Approximate values from a learned model for possibly hypothetical materials:

Crystal  Symmetry  System  Functional  Remark  Result
P-1 CaGe2O5(010) on P-6m2 WN(10-10)  -  -  ML-r²SCAN+rVV10  this method failed a lab check  separation work 1.1 J/m2
Lu6Ta4Cd4O23  C2  -  ML-r²SCANh  -  high-frequency dielectric constant ε∞ 4.1
Ba2CdS3  Pnma  neutral point defect V_S, μ_S at the S-rich limit  ML-r²SCAN+rVV10  -  defect formation enthalpy ΔHf 3.2 eV
Fe7Tc6  R-3m  -  ML-DFT (r2SCAN)  -  bare plasma frequency ωpl 2.2 eV
NiSSi  P2_13  (201) face, from the bulk band edges  ML-hybrid DFT (HSE06)  -  E_vac − E_VBM 5.7 eV
Ge/amorphous Ca0.7Si0.3O1.11N0.12 interface  -  -  ML-r²SCAN with hybrid band edges  a learned potential made the glass; this method failed a lab check  electron barrier height 2.6 eV
amorphous Ge98W2 oxynitride with 50% N  -  -  ML-r²SCAN with HSE06's shift  a learned potential made the glass; this method failed a lab check  estimated Eg (Tauc) 3.2 eV
Sr2In2Zn  Immm  -  ML-DFT (r2SCAN)  -  enthalpy of formation -0.5 eV per atom
Ca5SeS4  C2/m  N on Se's site  ML-r²SCAN with HSE06 band edges  further charges may be stable  E(0/−1) - E_VBM 1.3 eV
V-terminated 211 MAX-structured V2AlC(0001) covered by Ti(0001)  -  -  ML-r²SCAN+rVV10  this method failed a lab check  ideal work of separation (W_sep) 4.9 J/m2
Be4CdTe5  I-4m2  (100) face, from the bulk band edges  ML-hybrid DFT (HSE06)  -  E_vac − E_VBM 5.4 eV
InGaAs (In content 43.75%)/In0.875Al0.125As0.75P0.25, (001) orientation, at the in-plane lattice constant of In0.625Al0.375As  -  -  ML-HSE06 + spin-orbit coupling  this method failed a lab check  conduction band offset of In0.875Al0.125As0.75P0.25 with respect to In0.4375Ga0.5625As 0.1 eV
C5VW4  P6_3/mmc  (21-30) face  ML-DFT (r2SCAN)  -  workfunction 4.7 eV
C14H34N4O4  P-1  -  ML-vdW-DF-cx  -  estimated electronic band gap 4.8 eV
Ag3P2Pd2  Immm  -  ML-r²SCAN+rVV10  -  estimated electronic band gap 0.0 eV
F3FrNbO3Rb3  Aem2  -  ML-r²SCAN+rVV10  -  estimated electronic band gap 4.0 eV